These calculated values have been blurred a little, so none is exact.

Question: For the arsenic–vacancy pair (V_Ge–As_Ge) in α-Ge, what is the (0/-) charge transition level above the VBM in approximate HSE06? Answer: about 0.5 eV.
In the approximate r²SCAN description of the vacancy–tungsten complex (V_Zr–W_Hf) in ordered Hf0.5Zr0.5O2 (Pc, No. 7, an ordered alloy) (remark: some electrons of W_Hf–v_Zr(-7) may be the host's own; W_Hf–v_Zr(-7) may not be converged; a level of W_Hf–v_Zr may be missing), the (4-/7-) charge transition level above the VBM is about 4.0 eV.
Going by approximate HSE06, the (3+/2+) charge transition level above the VBM for C on O's site next to Ca on Al's site in α-Al2O3 (R-3c) (remark: the host may rearrange around C_O–Ca_Al(+2); the host may rearrange around C_O–Ca_Al(+3)) should be about 2.30 eV.
The predicted (2-/4-) charge transition level above the VBM for C on O's site next to Sr on Zr's site in monoclinic ZrO2 (P21/c), using approximate HSE06, is 3.80 eV.
Checked the approximate HSE06 (-/2-) charge transition level above the VBM for B on Si's site next to C on N's site in Si2N2O (Cmc21) (remark: B_Si–C_N can rearrange into a lower defect) and got 4.50 eV.
The approximate PBE0 result for the (+/0) charge transition level above the VBM of C on Al's site next to Ge on Al's site in α-Al2O3 (R-3c) is 4.54 eV.
Evaluating the (-/3-) charge transition level above the VBM for the vacancy–calcium complex (V_Y–Ca_Y) in cubic Y2O3 (remark: the host may rearrange around Ca_Y–v_Y(-1)) with approximate HSE06 gives 2.6 eV.
Based on approximate PBE0, the (2-/3-) charge transition level above the VBM for Be on Ga's site next to Li on Ga's site in β-Ga2O3 (C2/m) is estimated at 3.11 eV.
The approximate HSE06 value of the (0/-) charge transition level above the VBM for the boron–boron complex (B_Si–B_C) in 3C-SiC (F-43m, No. 216) is about 1.34 eV.
Question: For C on O's site next to Ga on Al's site in α-Al2O3 (R-3c), what is the (-/2-) charge transition level above the VBM in approximate HSE06? Answer: about 4.92 eV.
For a strontium atom occupying a hafnium lattice site in ferroelectric orthorhombic HfO2 (remark: the host may rearrange around Sr_Hf(+1)), we find the approximate HSE06 (+/0) charge transition level above the VBM to be 0.0 eV.
Q: What is the approximate HSE06 (0/-) charge transition level above the VBM for F on O's site next to F on O's site in cubic Y2O3 (Ia-3)? A: about 5.02 eV.
Q: What is the approximate PBE0 (0/2-) charge transition level above the VBM for the magnesium–magnesium complex (Mg_Al–Mg_Al) in rhombohedral perovskite LaAlO3 (remark: the host may rearrange around Mg_Al–Mg_Al(0))? A: 0.8 eV.
Q: What is the approximate PBE0 (0/-) charge transition level above the VBM for the indium–calcium complex (In_Ga–Ca_Ga) in β-Ga2O3 (C2/m, No. 12)? A: 1.2 eV.
Approximate HSE06 predicts the (2+/+) charge transition level above the VBM for the vacancy–hafnium complex (V_Al–Hf_Al) in alpha-Al2O3 (R-3c, No. 167) to be about 0.09 eV.
